Calculated results with some random noise added

Substitutional Zr on the Hf sublattice beside Sr on the Hf site in monoclinic HfO2 was studied in approximate HSE06, where its binding energy evaluated at the conduction band's bottom equals -0.39 eV.

A complex of a Ga atom occupying a Si site and P replacing a C atom in 4H-SiC was studied in approximate HSE06, where its binding energy with pair and constituents neutral equals 3.62 eV.

A complex of carbon replacing a nitrogen atom and a V_Ga vacancy in wurtzite GaN was studied in approximate HSE06 (remark: C_N–v_Ga(0) can rearrange into a lower defect; C_N–v_Ga can rearrange into a lower defect), where its defect-pair binding energy for C_N(0) + v_Ga(0) → C_N–v_Ga(0) equals 2.91 eV.